Calculated results with some random noise added

Crystal & Symmetry & System & Method & Remark & Result \\
\hline
monoclinic Hf1 O2 & P2_1/c & B hopping between interstitial positions, monoclinic, 3+ charge state & approximate HSE06 & - & migration barrier (along [0 0 1]) 0.41 eV \\
monoclinic O2 Zr1 & P2_1/c & Mo hopping between interstitial positions, monoclinic, 2+ charge state, unpaired electrons: 2 & approximate HSE06 & In HSE06 the form with 0 unpaired electrons is 0.13 eV lower, and its own barrier is 3.35 eV & migration barrier (along [1 0 1]) 2.63 eV \\
cubic Cd1 Te1 & F-43m & Mo hopping between interstitial positions, zinc-blende, 1+ charge state, unpaired electrons: 5 & approximate r2SCAN & - & migration barrier (in all three dimensions) 0.32 eV \\
CaF2 & Fm-3m & Ru migration by the interstitial mechanism, fluorite-type, charge +1, unpaired electrons: 3 & approximate HSE06 & 1 of the search's elastic bands or relaxations gave no result, which could hide a lower path; r2SCAN's barrier changed by -0.36 eV from the smaller supercell to the larger, so it may not be converged in the cell's size & migration barrier (in all three dimensions) 2.4 eV \\
monoclinic Al2 O3 & C2/m & diffusion of the F_O-V_O complex, θ-phase, 1+ charge state & approximate HSE06 & At the highest saddle the closed shell isn't the lowest electronic state & migration barrier (along [0 1 0]) 4.17 eV \\